A fitted model's guesses for possibly hypothetical materials (not simulated directly).

| Formula | Method | Remark | Estimated Tauc gap energy ET [eV] |
|---|---|---|---|
| amorphous La2O3–Nb2O5 (97 mol% La2O3, 3 mol% Nb2O5) | ML-r2SCAN with HSE06's shift | a learned potential made the glass; this method failed a lab check | 4.7 |
| amorphous Cu35Y32Ba29Lu4 oxide | ML-r2SCAN with HSE06's shift | a learned potential made the glass; this method failed a lab check | 3.9 |
| amorphous Ge17Te31Se30S22 (at.%) | ML-r2SCAN with HSE06's shift | a learned potential made the glass; this method failed a lab check | 1.1 |
| amorphous SnO2–ZrO2 (59 mol% SnO2, 41 mol% ZrO2) | ML-r2SCAN with HSE06's shift | a learned potential made the glass; this method failed a lab check | 3.5 |
| amorphous W3Ge8Sb27Se62 (at.%) | ML-r2SCAN with HSE06's shift | a learned potential made the glass; this method failed a lab check | 1.5 |
| amorphous As8Sb3Se13S76 (at.%) | ML-r2SCAN with HSE06's shift | a learned potential made the glass; this method failed a lab check | 2.1 |
| amorphous (TiO2)0.45(Ta2O5)0.209(Sc2O3)0.171(Nb2O5)0.171 | ML-r2SCAN with HSE06's shift | a learned potential made the glass; this method failed a lab check | 4.3 |
| amorphous As36Se28Te36 | ML-r2SCAN with HSE06's shift | a learned potential made the glass; this method failed a lab check | 0.9 |
| amorphous Si8As9Se29S54 (at.%) | ML-r2SCAN with HSE06's shift | a learned potential made the glass; this method failed a lab check | 1.9 |
| amorphous Se28Si29Sb43 | ML-r2SCAN with HSE06's shift | a learned potential made the glass; this method failed a lab check | 0.6 |
| amorphous Al67B30Ca3 oxide | ML-r2SCAN with HSE06's shift | a learned potential made the glass; this method failed a lab check | 6.2 |
| amorphous (GeO2)0.44(BaO)0.37(ZrO2)0.19 | ML-r2SCAN with HSE06's shift | a learned potential made the glass; this method failed a lab check | 5.1 |